Task: estimate the ML-r²SCAN with HSE06 band edges result for Sn_P in monoclinic Na3Ca2Mn2Zn2P5 [P21/c] (remark: further charges may be stable).
Answer: (0/-) defect level above the top of the valence band 0.40 eV

Q: What does ML-HSE give for In on C's site in Mg2C3 [C2/m] (remark: further charges may be stable)?
A: The (0/-) defect level above the top of the valence band is 1.18 eV.

Task: estimate the ML-HSE result for Ge_Si in chalcopyrite MgSiSb2 (remark: further charges may be stable).
Answer: (0/-) defect level above the top of the valence band 1.37 eV

Q: What does ML-r²SCAN with HSE06 band edges give for N_O in tetragonal Sr2GaNbO6 [I4/m] (remark: further charges may be stable)?
A: The (0/-) defect level above the top of the valence band is 1.60 eV.

Task: estimate the ML-r²SCAN with HSE06 band edges result for Cl_S in tetragonal ordered Mg0.25Zn0.75S [I-42m] (remark: further charges may be stable).
Answer: (0/-) defect level above the top of the valence band 3.46 eV

Q: What does ML-DD-RSH-CAM give for V_Sr in rhombohedral SrSi(BO3)2 [R-3] (remark: further charges may be stable)?
A: The (0/-) defect level above the top of the valence band is 2.54 eV.

Q: What does ML-r²SCAN+rVV10 with HSE06 band edges give for N_S in monoclinic NbS3 [P21/c] (remark: further charges may be stable)?
A: The (0/-) defect level above the top of the valence band is 0.92 eV.

Q: What does ML-HSE give for Si_V in tetragonal LaVO4 [I41/a] (remark: further charges may be stable)?
A: The (0/-) defect level above the top of the valence band is 1.00 eV.

Task: estimate the ML-DD-RSH-CAM result for Hf_Ga in chalcopyrite Ga0.5Al0.5N (remark: further charges may be stable).
Answer: (0/-) defect level above the top of the valence band 5.02 eV

Task: estimate the ML-r²SCAN with HSE06 band edges result for N_i in monoclinic Zr3O3N2 [Cm] (remark: further charges may be stable).
Answer: (0/-) defect level above the top of the valence band 1.82 eV

Q: What does ML-r²SCAN+rVV10 with HSE06 band edges give for C_As in monoclinic As2Se3 [C2/m] (remark: further charges may be stable)?
A: The (0/-) defect level above the top of the valence band is 0.23 eV.

Task: estimate the ML-r²SCAN with HSE06 band edges result for U vacancy in K4UO5 [I4/m] (remark: further charges may be stable).
Answer: (0/-) defect level above the top of the valence band 2.01 eV

Task: estimate the ML-r²SCAN with HSE06 band edges result for C on N's site in InGa3N4 [Cm] (remark: further charges may be stable).
Answer: (0/-) defect level above the top of the valence band 0.67 eV

Q: What does ML-HSE give for N_Te in monoclinic CaAgSbTe3 [P21/m] (remark: further charges may be stable)?
A: The (0/-) defect level above the top of the valence band is 0.00 eV.

Task: estimate the ML-HSE result for N on O's site in RbNbO3 [Cc] (remark: further charges may be stable).
Answer: (0/-) defect level above the top of the valence band 1.82 eV

Q: What does ML-HSE give for C_O in cubic ordered Mg0.75Zn0.25O [Pm-3m] (remark: further charges may be stable)?
A: The (0/-) defect level above the top of the valence band is 2.35 eV.

Q: What does ML-r²SCAN with HSE06 band edges give for Al on Zr's site in Pb2ZrTiO6 [R3m] (remark: further charges may be stable)?
A: The (0/-) defect level above the top of the valence band is 0.38 eV.

Task: estimate the ML-HSE result for Sr on U's site in Sr2FeUO6 [P21/c] (remark: further charges may be stable).
Answer: (0/-) defect level above the top of the valence band 0.41 eV

Q: What does ML-DD-RSH-CAM give for F_O in orthorhombic C5H5AgClN3O3 [P21212] (remark: further charges may be stable)?
A: The (0/-) defect level above the top of the valence band is 2.15 eV.

Task: estimate the ML-r²SCAN with HSE06 band edges result for Al_Si in orthorhombic Si [Cmcm] (remark: further charges may be stable).
Answer: (0/-) defect level above the top of the valence band 0.02 eV

Task: estimate the ML-r²SCAN+rVV10 with HSE06 band edges result for Cr_Ga in orthorhombic GaAg8Rh7Se8S8 [Pnma] (remark: further charges may be stable).
Answer: (0/-) defect level above the top of the valence band 0.83 eV

Q: What does ML-HSE give for N_O in orthorhombic Ba3Sb2O [Pbam] (remark: further charges may be stable)?
A: The (0/-) defect level above the top of the valence band is 0.42 eV.

Task: estimate the ML-r²SCAN with HSE06 band edges result for N_Se in tetragonal ordered MgSe0.2S0.8 [I4/mmm] (remark: further charges may be stable).
Answer: (0/-) defect level above the top of the valence band 0.58 eV

Q: What does ML-DD-RSH-CAM give for Al on Hf's site in Hf3TiO8 [I-42m] (remark: further charges may be stable)?
A: The (0/-) defect level above the top of the valence band is 1.61 eV.

Task: estimate the ML-HSE result for V_Mg in orthorhombic MgZn2S3 [Imm2] (remark: further charges may be stable).
Answer: (0/-) defect level above the top of the valence band 1.18 eV

Task: estimate the ML-r²SCAN with HSE06 band edges result for V_Se in orthorhombic Ag2FeSiSe4 [Pmn21] (remark: further charges may be stable).
Answer: (0/-) defect level above the top of the valence band 1.32 eV

Task: estimate the ML-DD-RSH-CAM result for H_i in trigonal GaAsO4 [P3121] (remark: further charges may be stable).
Answer: (0/-) defect level above the top of the valence band 6.76 eV

Task: estimate the ML-DD-RSH-CAM result for Lu_i in tetragonal Lu2Zn2O5 [P42/m] (remark: further charges may be stable).
Answer: (0/-) defect level above the top of the valence band 5.64 eV

Task: estimate the ML-r²SCAN with HSE06 band edges result for Co_Rh in spinel ZnRh2O4 (remark: further charges may be stable).
Answer: (0/-) defect level above the top of the valence band 1.82 eV

Task: estimate the ML-HSE result for N_Se in orthorhombic ordered SnSe0.5S0.5 [Pmc21] (remark: further charges may be stable).
Answer: (0/-) defect level above the top of the valence band 0.05 eV

Task: estimate the ML-DD-RSH-CAM result for Ho on Li's site in Li2CN2 [I4/mmm] (remark: further charges may be stable; 4f levels left out).
Answer: (0/-) defect level above the top of the valence band 6.00 eV

Task: estimate the ML-r²SCAN+rVV10 with HSE06 band edges result for Co on Mg's site in MgCd3Te4 [P-43m] (remark: further charges may be stable).
Answer: (0/-) defect level above the top of the valence band 1.73 eV